# Surrogate-model predictions for materials that may not exist (not first-principles results)

[an ML model of a dielectric-dependent hybrid with spin–orbit coupling] AgNbO₃/BiGaO₃ heterojunction (substrate: NdScO₃(001)) (remark: this method failed a lab check): electron barrier from the first layer into the second = 0.87 eV
[an ML model of a dielectric-dependent hybrid with spin–orbit coupling] Sr0.5Pb0.5TiO3/NaTaO3 on SrTiO3(001) (remark: this method failed a lab check): electron barrier from the first layer into the second = 0.42 eV
[an ML model of a dielectric-dependent hybrid with spin–orbit coupling] NaTaSe₃/BaTi₀.₅Sn₀.₅O₃ heterojunction (substrate: SrTiO₃(001)) (remark: this method failed a lab check): electron barrier from the first layer into the second = 1.35 eV
[an ML model of a dielectric-dependent hybrid with spin–orbit coupling] SrSnO₃/BaZrO₃ heterojunction (substrate: BaZrO₃(001)) (remark: this method failed a lab check): electron barrier from the first layer into the second = 1.69 eV
[an ML model of a dielectric-dependent hybrid with spin–orbit coupling] Bi₀.₅La₀.₅InO₃/Y₀.₅Bi₀.₅Sc₀.₂₅Lu₀.₇₅O₃ heterojunction (substrate: SrSnO₃(001)) (remark: this method failed a lab check): electron barrier from the first layer into the second = 0.47 eV
[an ML model of a dielectric-dependent hybrid with spin–orbit coupling] Ba₀.₅Ca₀.₅Zr₀.₅Hf₀.₅O₃/Pb₀.₅Ba₀.₅TiO₃ heterojunction (substrate: PbSnO₃(001)) (remark: this method failed a lab check): electron barrier from the first layer into the second = -2.00 eV
[an ML model of a dielectric-dependent hybrid with spin–orbit coupling] SrTiO₃/Sr₀.₅Pb₀.₅Hf₀.₅Ti₀.₅O₃ heterojunction (substrate: LSAT(001)) (remark: this method failed a lab check): electron barrier from the first layer into the second = 0.64 eV
[an ML model of a dielectric-dependent hybrid with spin–orbit coupling] β-AlGaO₃/β-Ga₀.₅Al₁.₅O₃ heterojunction (substrate: β-Al₁.₂₅In₀.₅Ga₀.₂₅O₃(2̄01)) (remark: this method failed a lab check): electron barrier from the first layer into the second = 0.38 eV
[an ML model of a dielectric-dependent hybrid with spin–orbit coupling] Sr₀.₅Ca₀.₅Hf₀.₂₅Sn₀.₇₅O₃/PbSn₀.₅Zr₀.₅O₃ heterojunction (substrate: Ba₀.₅Sr₀.₅Zr₀.₇₅Ti₀.₂₅O₃(001)) (remark: this method failed a lab check): electron barrier from the first layer into the second = -0.53 eV
[an ML model of a dielectric-dependent hybrid with spin–orbit coupling] BaTi₀.₅Zr₀.₅O₃/Pb₀.₅Sr₀.₅TiO₃ heterojunction (substrate: PbSnO₃(001)) (remark: this method failed a lab check): electron barrier from the first layer into the second = -0.57 eV
[an ML model of a dielectric-dependent hybrid with spin–orbit coupling] KTaO3/AgNbO3 on BaHf0.5Ge0.5O3(001) (remark: this method failed a lab check): electron barrier from the first layer into the second = -0.65 eV
[an ML model of a dielectric-dependent hybrid with spin–orbit coupling] NaTaO₃/PbTi₀.₅Sn₀.₅O₃ heterojunction (substrate: KTaO₃(001)) (remark: this method failed a lab check): electron barrier from the first layer into the second = 0.04 eV
[an ML model of a dielectric-dependent hybrid with spin–orbit coupling] SrTi₀.₇₅Sn₀.₂₅O₃/Sr₀.₅Ba₀.₅GeO₃ heterojunction (substrate: AgNbO₃(001)) (remark: this method failed a lab check): electron barrier from the first layer into the second = -1.97 eV
[an ML model of a dielectric-dependent hybrid with spin–orbit coupling] SrHf₀.₇₅Zr₀.₂₅O₃/CaHfO₃ heterojunction (substrate: SrTiO₃(001)) (remark: this method failed a lab check): electron barrier from the first layer into the second = 0.58 eV
[an ML model of a dielectric-dependent hybrid with spin–orbit coupling] La0.5Y0.5Ga0.25Sc0.75O3/Ba0.5Pb0.5Hf0.25Ti0.75O3 on La0.5Bi0.5InO3(001) (remark: this method failed a lab check): electron barrier from the first layer into the second = -2.85 eV
[an ML model of a dielectric-dependent hybrid with spin–orbit coupling] β-AlGa₀.₅In₀.₅O₃/β-Ga₁.₇₅In₀.₂₅O₃ heterojunction (substrate: β-AlIn₀.₅Ga₀.₅O₃(001)) (remark: this method failed a lab check): electron barrier from the first layer into the second = -0.29 eV
[an ML model of a dielectric-dependent hybrid with spin–orbit coupling] Y₀.₅La₀.₅ScO₃/YScO₃ heterojunction (substrate: LSAT(001)) (remark: this method failed a lab check): electron barrier from the first layer into the second = 0.43 eV
[an ML model of a dielectric-dependent hybrid with spin–orbit coupling] β-Al₀.₂₅In₀.₅Ga₁.₂₅O₃/β-AlGaO₃ heterojunction (substrate: β-AlGaO₃(001)) (remark: this method failed a lab check): electron barrier from the first layer into the second = 1.29 eV
[an ML model of a dielectric-dependent hybrid with spin–orbit coupling] Bi₀.₅Y₀.₅LuO₃/SrSn₀.₇₅Zr₀.₂₅O₃ heterojunction (substrate: LaScO₃(001)) (remark: this method failed a lab check): electron barrier from the first layer into the second = -0.56 eV
[an ML model of a dielectric-dependent hybrid with spin–orbit coupling] KTaO₃/YLu₀.₅Sc₀.₅O₃ heterojunction (substrate: PbSnO₃(001)) (remark: this method failed a lab check): electron barrier from the first layer into the second = 3.05 eV
[an ML model of a dielectric-dependent hybrid with spin–orbit coupling] SrTiO₃/NaTaO₃ heterojunction (substrate: LaScO₃(001)) (remark: this method failed a lab check): electron barrier from the first layer into the second = 0.27 eV
[an ML model of a dielectric-dependent hybrid with spin–orbit coupling] AgNbO₃/PbGe₀.₇₅Hf₀.₂₅O₃ heterojunction (substrate: LaLuO₃(001)) (remark: this method failed a lab check): electron barrier from the first layer into the second = 0.54 eV
[an ML model of a dielectric-dependent hybrid with spin–orbit coupling] β-In₀.₅Al₁.₅O₃/β-Ga₀.₇₅Al₁.₂₅O₃ heterojunction (substrate: β-Al₀.₅In₀.₂₅Ga₁.₂₅O₃(2̄01)) (remark: this method failed a lab check): electron barrier from the first layer into the second = -0.02 eV
[an ML model of a dielectric-dependent hybrid with spin–orbit coupling] β-In0.5Ga1.5O3/β-Ga2O3 on β-Al0.5Ga1.5O3(001) (remark: this method failed a lab check): electron barrier from the first layer into the second = 0.39 eV
[an ML model of a dielectric-dependent hybrid with spin–orbit coupling] PbHfO₃/InGaO₃ heterojunction (substrate: PbSnO₃(001)) (remark: this method failed a lab check): electron barrier from the first layer into the second = -0.70 eV
[an ML model of a dielectric-dependent hybrid with spin–orbit coupling] β-Ga₁.₇₅In₀.₂₅O₃/β-Ga₁.₂₅Al₀.₇₅O₃ heterojunction (substrate: β-AlGaO₃(2̄01)) (remark: this method failed a lab check): electron barrier from the first layer into the second = 0.73 eV
[an ML model of a dielectric-dependent hybrid with spin–orbit coupling] LaAl0.25In0.75O3/K0.5Ag0.5NbO3 on BaHf0.25Ti0.75O3(001) (remark: this method failed a lab check): electron barrier from the first layer into the second = -2.42 eV
[an ML model of a dielectric-dependent hybrid with spin–orbit coupling] Bi₀.₅La₀.₅ScO₃/CaSnO₃ heterojunction (substrate: Sr₀.₅Ca₀.₅HfO₃(001)) (remark: this method failed a lab check): electron barrier from the first layer into the second = -0.67 eV
[an ML model of a dielectric-dependent hybrid with spin–orbit coupling] PbGe₀.₇₅Zr₀.₂₅O₃/KNbO₃ heterojunction (substrate: KNbO₃(001)) (remark: this method failed a lab check): electron barrier from the first layer into the second = -0.79 eV
[an ML model of a dielectric-dependent hybrid with spin–orbit coupling] YAl0.5Sc0.5O3/PbHfO3 on KTa0.25Nb0.75O3(001) (remark: this method failed a lab check): electron barrier from the first layer into the second = -2.67 eV
[an ML model of a dielectric-dependent hybrid with spin–orbit coupling] PbTiO₃/SrZrO₃ heterojunction (substrate: CaSnO₃(001)) (remark: this method failed a lab check): electron barrier from the first layer into the second = 1.94 eV
[an ML model of a dielectric-dependent hybrid with spin–orbit coupling] β-In₀.₂₅Al₀.₇₅GaO₃/β-Al₁.₂₅In₀.₅Ga₀.₂₅O₃ heterojunction (substrate: β-Al₁.₂₅Ga₀.₇₅O₃(2̄01)) (remark: this method failed a lab check): electron barrier from the first layer into the second = 0.05 eV